Predictions of a model fitted to DFT for possibly hypothetical materials:

* KBaGaRu2O7 (C2/c), at 300 K: ML-r2SCAN isotopically pure lattice thermal conductivity 2.12 W/(m K)